Surrogate-model predictions for known or invented materials (not calculations)

monoclinic Au12Co3GaAl6Hf11 in P2/m was studied in ML-r²SCAN, where its bare plasma frequency ωpl equals 2.31 eV.
Within ML-r²SCAN, triclinic AgCu7Sr4 in P-1 is found to have a bare plasma frequency ωpl of 3.42 eV.
Within ML-r²SCAN+rVV10, Nb3Se2 in I4/mmm is found to have a bare plasma frequency ωpl of 4.21 eV.
Within ML-r²SCAN, rhombohedral NiMgLi8 in R-3m is found to have a bare plasma frequency ωpl of 5.29 eV.
monoclinic Al2MoTi in P21/m was studied in ML-r²SCAN, where its bare plasma frequency ωpl equals 3.13 eV.
tetragonal Ga14ZnV2Mg21 in P4/mmm was studied in ML-r²SCAN, where its bare plasma frequency ωpl equals 4.26 eV.
Within ML-r²SCAN, La5Ti5In4Ga2 in R3 is found to have a bare plasma frequency ωpl of 1.18 eV.
Hf6CuSn2 in P-62m was studied in ML-r²SCAN, where its bare plasma frequency ωpl equals 3.63 eV.
cubic MoTa3Sr4O12 in Im-3m was studied in ML-r²SCAN+U, where its bare plasma frequency ωpl equals 2.88 eV.
orthorhombic Zr3Rh5Sr in Cmcm was studied in ML-r²SCAN, where its ħω_p (r²SCAN) equals 2.66 eV.
Within ML-r²SCAN, Mg2PtSn2 in P-1 is found to have a bare plasma frequency ωpl of 4.35 eV.
Within ML-r²SCAN, hexagonal MgLi6Na in P-6m2 is found to have a bare plasma frequency ωpl of 5.26 eV.
Within ML-r²SCAN, HfTiRh4Zn2 in P4/mmm is found to have a bare plasma frequency ωpl of 2.50 eV.
Within ML-r²SCAN, Li2CuIn2 in Ibam is found to have a bare plasma frequency ωpl of 5.70 eV.
monoclinic Mo3WC2 in P2/m was studied in ML-r²SCAN, where its bare plasma frequency ωpl equals 5.13 eV.
Within ML-r²SCAN+U, orthorhombic PdCaAgO4 in Imma is found to have a bare plasma frequency ωpl of 1.09 eV.
orthorhombic Ga2Pd3Sr2 in Cmcm was studied in ML-r²SCAN, where its bare plasma frequency ωpl equals 3.27 eV.
Within ML-r²SCAN, tetragonal Ga3HfY in I4mm is found to have a bare plasma frequency ωpl of 3.75 eV.
tetragonal Pd2Ru2Zr2Hf in I4/mmm was studied in ML-r²SCAN, where its bare plasma frequency ωpl equals 4.00 eV.
HfCoRh4Ag2 in P4/mmm was studied in ML-r²SCAN, where its bare plasma frequency ωpl equals 4.02 eV.
Within ML-r²SCAN, orthorhombic AlInDy in Immm is found to have a ħω_p (r²SCAN) of 4.24 eV.
Within ML-r²SCAN, trigonal Ga2Mg3Ca4 in P-3m1 is found to have a bare plasma frequency ωpl of 3.37 eV.
tetragonal AuCoZr2 in P4/mmm was studied in ML-r²SCAN, where its bare plasma frequency ωpl equals 3.99 eV.
NaCr2O4 in Fd-3m was studied in ML-r²SCAN, where its bare plasma frequency ωpl equals 0.98 eV.
tetragonal Ag3Zn2Sr2Ba in P4mm was studied in ML-r²SCAN, where its bare plasma frequency ωpl equals 4.04 eV.
orthorhombic Ir15LuBa4O40 in Pmn21 was studied in ML-r²SCAN, where its bare plasma frequency ωpl equals 0.91 eV.
Within ML-r²SCAN, cubic AuAgCaLa in F-43m is found to have a bare plasma frequency ωpl of 4.79 eV.
Within ML-r²SCAN, monoclinic Pb3Ag4Ga8Sr2 in C2 is found to have a bare plasma frequency ωpl of 3.62 eV.
LaV2Ni2 in Ibca was studied in ML-r²SCAN, where its bare plasma frequency ωpl equals 2.56 eV.
cubic AuAgZrMg in I-43m was studied in ML-r²SCAN, where its bare plasma frequency ωpl equals 3.89 eV.
monoclinic V3CaTe3 in P21/m was studied in ML-r²SCAN, where its bare plasma frequency ωpl equals 1.19 eV.
orthorhombic Au3Bi3SnGaBa2 in C222 was studied in ML-r²SCAN+rVV10, where its bare plasma frequency ωpl equals 3.84 eV.